Estimates only: a machine-learned model predicted what each named method would give, and no value below is a calculation or measurement. Some random noise has been added.

Going by surrogate hybrid DFT (HSE06), the pairing energy (neutral defects, energy released on pairing) for v_{Zr}–S_{O} in monoclinic ZrO2 should be 5.1 eV.
In surrogate DFT (r2SCAN), the interfacial segregation energy (energy at the preferred interface site, taking the semiconductor interior as zero) associated with Te occupying one Si site located at the Si(001)/a-Sn0.6Zn0.4O1.6 boundary (remark: an idealized interface; a learned potential made the glass) is about -2.47 eV.
Surrogate DFT (r2SCAN) puts the interfacial segregation energy for the S_i defect at the Si(001) face beneath a layer of a-La2O3 (remark: an idealized interface; a learned potential made the glass) at -2.72 eV.
In the case of a F<sub>i</sub>-Ti<sub>i</sub> pair in α-Ge, the pair binding energy (> 0 is attractive) for neutral defects from surrogate hybrid DFT (HSE06) is 1.3 eV.
The dopant segregation energy obtained with surrogate DFT (r2SCAN) for Al substituting for Ge placed at the Ru2Si-on-Ge(111) interface (remark: an idealized interface) is -0.9 eV.
Modelling the vacancy-molybdenum pair (V_O–Mo_Hf) in zircon-type hafnium orthosilicate with surrogate hybrid DFT (HSE06), one finds that the association energy (neutral defects, positive if bound) is 3.4 eV.
With exchange and correlation described by surrogate DFT (r2SCAN), the solute segregation energy (energy with the dopant at its preferred interface site less that with it in the semiconductor) for an interstitial F atom in the interfacial region of ScCo/SiGe(001) (remark: an idealized interface) is about -2.2 eV.
Note that the surrogate hybrid DFT (HSE06) pairing energy (neutral pair from neutral constituents, positive if bound) for Fe_Zn-Bi_O in wurtzite OZn (P63mc) is about 2.54 eV.
If you need the pairing energy for neutral defects (positive = bound) for a pair made of a substitutional Be impurity and Ta at an interstitial site in germanium, surrogate hybrid DFT (HSE06) gives 2.16 eV.
If you need the binding energy of the complex (neutral pair from neutral constituents, energy released on pairing) for the Co(i)-Zn(Si) associate in zinc-blende Si0.5Ge0.5 (an ordered alloy), surrogate hybrid DFT (HSE06) gives 1.5 eV.
